Rough figures, taken from calculations and perturbed at random

We ran approximate HSE06 on Pt interstitial carrying total charge +2 in SiC (4H) and found that its long-range migration barrier (within the (0 0 1) plane) is 1.78 eV.